## ZrMn₃Ge₂Pt₂ [C2]
ML-r2SCAN meta-GGA results
rms Fermi velocity: 2.29 ×10⁵ m/s

## AlNiHf₆ [P4/mmm]
ML-r2SCAN meta-GGA results
rms Fermi velocity: 2.51 ×10⁵ m/s

## Mn₈WSr₃ [P1]
ML-r2SCAN meta-GGA results
rms Fermi velocity: 1.30 ×10⁵ m/s

## Ga₅AuRu₄ [P4/mmm]
ML-r2SCAN meta-GGA results
rms Fermi velocity: 5.47 ×10⁵ m/s